Compound, Space group, Theory, Plasma energy ħω_p [eV]
Ga3Ni2La3, C2/m, ML-r2SCAN meta-GGA, 2.9
GaNi5Te2, I4/mmm, ML-r2SCAN+rVV10, 3.1
Co3RuSi4, Pm, ML-r2SCAN meta-GGA, 2.8
Mg12Nb12Re2Au3, Fmm2, ML-r2SCAN meta-GGA, 3.0